Neither calculated nor measured, every value below is a machine-learned model's estimate of what the named method would find. Some random noise has been added.

[surrogate HSE06] The complex binding energy (neutral defects, positive if bound) for O on Ge's site next to Y on Ge's site in zinc-blende SiGe (F-43m, an ordered alloy) is 3.85 eV.
Property: binding energy (positive if they attract) (between neutral defects); system: a Cu interstitial defect paired with Fe at a substitutional site in α-Ge; surrogate HSE06 value: 1.15 eV.
Q: What is the surrogate r2SCAN+rVV10 relaxed separation work (lower of the values for leaving the impurity on the film or on the substrate) for an interface holding fluorine at 0.68 monolayer coverage between Co (0001) and LaScO3 (100) (remark: this method failed a lab check: a work of adhesion's change between two substrates)? A: 1.36 J/m2.
At the surrogate HSE06 level, the binding energy (positive if they attract) (between neutral defects) for Cl on O's site next to P on O's site in MgO (Fm-3m) is 4.7 eV.
We consider a vacancy of Al next to Pt on Al's site in theta-Al2O3 (C2/m), for which the surrogate HSE06 pairing energy (energy cost of separating the pair) for neutral defects is about 2.25 eV.
The surrogate HSE06 functional places the pair binding energy for the nearest-neighbour configuration of platinum at a site normally held by Mo and an adsorbed scandium atom in single-layer MoSe2 (remark: all defects neutral) at about 3.2 eV.
